Approximate values from a learned model for materials that may not exist (not first-principles results)

Calculations on the AlP(001)/Cu3Se2 interface with ML-DFT-r2SCAN yield an interface energy of 0.49 J/m².